Surrogate-model predictions

ML-predicted r2SCAN+rVV10 predicts that cubic PtAl(110) deposited on fluorite-type PrH2(110) has a work of separation of 2.4 J/m².

ML-predicted r2SCAN+rVV10 gives Pnma Ru4Si3(001) on Pnma TiSi(210) a work of separation of 3.2 J/m².

ML-predicted r2SCAN+rVV10 gives α2-Ti3Al(0001) deposited on rhombohedral ZnTiO3(0001) (remark: this method failed a lab check: work of separation) a work of separation of 2.3 J/m².

ML-predicted r2SCAN+rVV10 predicts that hexagonal Pd2Si(0001) deposited on hexagonal Ru(10-10) has a work of separation of 4.1 J/m².

ML-predicted r2SCAN+rVV10 predicts that I41md NbAs(001) on Fm-3m Pd(111) has a work of separation of 5.1 J/m².

ML-predicted r2SCAN+rVV10 predicts that Fm-3m Au(111) on I-42m Ag2BaGeS4(100) (remark: this method failed a lab check: work of separation) has a work of separation of 0.9 J/m².

ML-predicted r2SCAN+rVV10 predicts that C49 ZrSi2(010) deposited on hexagonal Tm(0001) has a work of separation of 3.7 J/m².

ML-predicted r2SCAN+rVV10 predicts that CsCl-type TbZn(100) deposited on α-MoGe2(101) has a work of separation of 3.6 J/m².

ML-predicted r2SCAN+rVV10 gives rhombohedral RbHoSe2(10-14) deposited on hexagonal MoTe2(0001) a work of separation of 0.3 J/m².

ML-predicted r2SCAN+rVV10 gives Fm-3m Ag(100) on P21/c Pb2O3(10-1) (remark: this method failed a lab check: work of separation) a work of separation of 1.4 J/m².

ML-predicted r2SCAN+rVV10 gives tetragonal TaMoN(001) deposited on cubic LaP(100) (remark: this method failed a lab check: work of separation) a work of separation of 1.3 J/m².

ML-predicted r2SCAN+rVV10 predicts that L12 NbIr3(111) deposited on cubic CdTe(100) (remark: this method failed a lab check: work of separation) has a work of separation of 2 J/m².

ML-predicted r2SCAN+rVV10 gives P63/mmc Ti(0001) on R-3m RbLaS2(10-14) (remark: this method failed a lab check: work of separation) a work of separation of 1.4 J/m².

ML-predicted r2SCAN+rVV10 gives hexagonal Zr(0001) deposited on monoclinic NdCuS2(001) (remark: this method failed a lab check: work of separation) a work of separation of 2.3 J/m².

ML-predicted r2SCAN+rVV10 predicts that orthorhombic PtSi(011) deposited on orthorhombic HfSi2(010) has a work of separation of 3.1 J/m².

ML-predicted r2SCAN+rVV10 gives tetragonal TiAl3(112) deposited on bcc K(110) a work of separation of 0.8 J/m².

ML-predicted r2SCAN+rVV10 gives fcc Pd(110) deposited on layered antiperovskite Na4OI2(001) (remark: this method failed a lab check: work of separation) a work of separation of 0.9 J/m².

ML-predicted r2SCAN+rVV10 predicts that I41/amd YSi2(001) on Pnma BiCuS2(001) (remark: this method failed a lab check: work of separation) has a work of separation of 0.9 J/m².

ML-predicted r2SCAN+rVV10 predicts that L12 ThRh3(111) deposited on L12 HfIr3(111) has a work of separation of 4.9 J/m².

ML-predicted r2SCAN+rVV10 gives Cmcm CaSO4(100) on I41/amd LuPO4(100) a work of separation of 1.3 J/m².

ML-predicted r2SCAN+rVV10 predicts that the B-terminated aluminium diboride-type YB2(0001)–Ce(111) interface (remark: this method has passed no lab check, and failed one on pairs that react) has a work of separation of 5.7 J/m².

ML-predicted r2SCAN+rVV10 predicts that cubic InAs(100) deposited on anti-Ruddlesden-Popper Ca4P2O(001) has a work of separation of 1 J/m².

ML-predicted r2SCAN+rVV10 gives hexagonal NbAu2(10-10) deposited on TiSi2-type RuAl2(001) (remark: this method failed a lab check: work of separation) a work of separation of 3.8 J/m².

ML-predicted r2SCAN+rVV10 predicts that F-43m CuCl(100) on Fm-3m KF(100) has a work of separation of 0.4 J/m².